## interface between rhodium silicide and 3C-SiC(100)
ML-r²SCAN results
interface energy: 1.64 J/m²

## amorphous Al0.7B0.3O1.5 on a 4H-SiC substrate
ML-r2SCAN with hybrid band edges results
remark: a learned potential made the glass; this method failed a lab check
electron barrier: 1.51 eV

## CaCuMgF6 (calcium copper magnesium fluoride) (C2/c, #15), Ca vacancy migration, ion charge: 1, path: the easiest
ML-HSE06 on a learned potential's paths results
migration barrier: 1.43 eV

## hafnium(0001)/ML tin diselenide
ML-r2SCAN+rVV10 results
unrelaxed work of separation: 6.79 J/m²

## glassy Ga-Si (46 at.% Si, balance Ga)
an ML model of a learned potential results
density: 4.23 g/cm³

## Hf6N5 (hafnium nitride) (C2/m, #12), neutral N-site vacancy (V_N), N-rich conditions
ML-r²SCAN results
formation energy: 3.55 eV

## Ga2GeS (P63/m, #176), (12-30) facet
an ML model of the study of adsorption in HSE06 (starting from r2SCAN+rVV10's structures) results
adsorption energy of O by HSE06: 0.38 eV

## SnHgSbP (Cc, #9)
ML-G0W0 with spin-orbit coupling results
estimated band gap: 0.00 eV